Y4PtN2S (#99) was studied in ML-r2SCAN+rVV10, where its ρ·λ equals 27 ×10⁻¹⁶ Ω m².

Within ML-r2SCAN and r2SCAN+rVV10, In20Sn2Ge3Se12S8 (Pa-3) is found to have a reflectance in the transparent region below the gap of 0.24.

YReNSeF2 (#71) was studied in ML-r2SCAN+rVV10, where its optical reflectivity R at 550 nm equals 34 %.

Within ML-r2SCAN+rVV10, KBa2Ag3Te6 (#59) is found to have an absorption cross section per unit volume of a small sphere in water from 700 to 1350 nm of 14 μm²/μm³.